These calculated values have been blurred a little, so none is exact

Formula; Case; Method; Result
monoclinic HfO2; Ba substituting for Hf and the W_Hf substitutional defect side by side; approximate HSE06; pair binding energy at total charge -1 0.91 eV
Si-I; Ge on the Si site paired with Pt in place of one Si atom; approximate HSE06; binding energy evaluated at the valence band's top -0.01 eV
α-Al2O3; single Ga atom replacing Al directly beside a single O vacancy; approximate HSE06; neutral binding energy 1.92 eV
wurtzite GaN; Zn on the Ga site beside Cd at a Ga site; approximate HSE06; binding energy of the pair in charge state 0 0.63 eV